# Properties predicted by machine learning for known or invented materials (not first-principles results)

Formula	Space group	System	Method	Remark	Result
potassium rubidium bromide KRb3Br4	Pm-3n	(321) slab	ML-r2SCAN+rVV10	-	ionisation energy 5.66 eV
β-Ga2O3–β-(Al0.75Ga0.25)2O3 heterointerface (substrate: β-Ga2O3(010))	-	-	an ML model of a dielectric-dependent hybrid + spin-orbit coupling	this method failed a lab check	conduction band step from β-Ga2O3 to β-Al1.5Ga0.5O3 1.46 eV